Estimates from a network trained on simulations (not simulated directly)

[ML-r²SCAN shifted to the HSE06 gap] PbBi2Ta2O9 [C2/m]: Abbe's number = 22.6
[ML-r²SCAN+U shifted to the HSE06 gap] Nb16Ni4Ge7O51 [C2/c]: Abbe's number = 11.7
[ML-r²SCAN shifted to the HSE06 gap] Na3Zr5TlO12 [I4/mmm]: Abbe's number = 30.5
[ML-r²SCAN shifted to the HSE06 gap] NH4HfSnF7 [Pmna]: Abbe's number = 40.5
[ML-r²SCAN shifted to the HSE06 gap] BaSr3Ti4O12 [Pm]: Abbe's number = 20.2
[ML-r²SCAN+U shifted to the HSE06 gap] In2MnFeO6 [P1]: Abbe's number = 13.4
[ML-r²SCAN shifted to the HSE06 gap] SrLa4Bi4TiO15 [P2/c]: Abbe's number = 18.3
[ML-r²SCAN shifted to the HSE06 gap] NaAs3O4Cl2 [Amm2]: Abbe's number = 21.0
[ML-r²SCAN shifted to the HSE06 gap] Cs3LiS2O8 [P-3m1]: Abbe's number = 76
[ML-r²SCAN shifted to the HSE06 gap] Rb2Zr(IO3)6 [R-3]: Abbe's number = 26.8
[ML-r²SCAN shifted to the HSE06 gap] BaCe(AsO4)2 [P321]: Abbe's number = 20.7
[ML-r²SCAN+rVV10 shifted to the HSE06 gap] HSeO3F [P212121]: Abbe's number = 47.1
[ML-r²SCAN shifted to the HSE06 gap] Ba2Sm2Ge5O15 [P63/mcm]: Abbe's number = 50.8
[ML-r²SCAN+U shifted to the HSE06 gap] Y2FeBi2I3O15 [P-1]: Abbe's number = 22.2
[ML-r²SCAN shifted to the HSE06 gap] RbBeH3 [P21/c]: Abbe's number = 33.3
[ML-r²SCAN+U shifted to the HSE06 gap] NaNiCrF6 [P-31c]: Abbe's number = 69